compound  space group  theory  result
Er3NiMg3Ge2  P-62m  ML-DFT (r2SCAN)  imaginary part of the interband dielectric function at 1.5 eV 22.4
Sr3Sb2Te2Se4  R-3m  ML-r²SCAN + spin-orbit coupling  r²SCAN energy gap with spin-orbit interaction 0.59 eV
Ba3Rh2HfO9  P63/mmc  ML-DFT (r2SCAN)  vib. free energy (200 K) 41.2 meV atom⁻¹
Ca2Zn4Cu3AgPt3  P1  ML-DFT (r2SCAN)  mean interband ε″ (800–2500 nm) 46.8